Machine-learning estimates, not calculations

{"compound": "3C-silicon carbide", "space_group": "F-43m, #216", "system": "Sb–Cr defect pair (Sb_{C}–Cr_{i})", "method": "ML-predicted DFT-HSE06", "complex binding energy (EF at the CBM, energy cost of separating the pair) [eV]": 0.33}
{"compound": "alpha-alumina", "system": "Si–K defect pair (Si_{Al}–K_{i})", "method": "ML-estimated DFT-HSE06", "complex binding energy (EF at the VBM, energy cost of separating the pair) [eV]": -0.29}